Estimated by a model fitted to DFT

Pnma CaTiO3(100) on R3c BiAlO3(11-20) by ML-r²SCAN+rVV10 => work of separation W_sep 2.76 J/m2
titanium hydride (112) (I4/mmm)/Ir2Si(010) (Pnma) by ML-r²SCAN+rVV10 => work of separation W_sep 3.46 J/m2
molybdenum dioxide (001) (P4_2/mnm)/K2HgO2(001) (I4/mmm) by ML-r²SCAN+rVV10 (remark: this method failed a lab check: work of separation) => work of separation W_sep 0.79 J/m2
P63/mmc Nb2GaC(0001) on Pnnm OsSb2(010) by ML-r²SCAN+rVV10 (remark: this method failed a lab check: work of separation) => work of separation W_sep 3.24 J/m2
Nb2B3(010) (Cmcm)/cesium hydride (100) (Fm-3m) by ML-r²SCAN+rVV10 (remark: this method failed a lab check: work of separation) => work of separation W_sep 1.02 J/m2
Fm-3m PbF2(110) on Fm-3m SrCl2(110) by ML-r²SCAN+rVV10 => work of separation W_sep 0.54 J/m2
rhodium(001) bonded to caesium chloride-structured ruthenium monosilicide (110) by ML-r²SCAN+rVV10 (remark: this method has passed no lab check, and failed one on pairs that react) => work of separation W_sep 4.52 J/m2
Hf3Te2(001) (I4/mmm)/neodymium aluminate (10-14) (R-3c) by ML-r²SCAN+rVV10 (remark: this method failed a lab check: work of separation) => work of separation W_sep 0.44 J/m2